| formula | symmetry | method | ω$_{p}$ [eV] |
|---|---|---|---|
| rhombohedral Ag$_{4}$Al$_{7}$Ba$_{6}$Zn$_{7}$ | R$\bar{3}$m, no. 166 | ML-r²SCAN | 2.6 |
| orthorhombic HoSnTi$_{3}$ | Pmma, no. 51 | ML-r²SCAN | 1.8 |
| Ti4IrZn | C2/m | ML-r²SCAN | 3.2 |
| tetragonal AsMg$_{2}$Zr | P4/mmm, no. 123 | ML-r²SCAN | 4.5 |